Predictions of a model fitted to DFT for materials that may not exist (not calculations):

formula, space group, functional, E_form [eV atom⁻¹]
NaY4AlPb2O2, P63/mmc, ML-r²SCAN, -1.6
TaAlGe, Cmcm, ML-r2SCAN+D4, -0.2
Fe2MoO6, Pm, ML-r2SCAN+U, -1.7
PtSeO5, P3, ML-HSE06, -0.4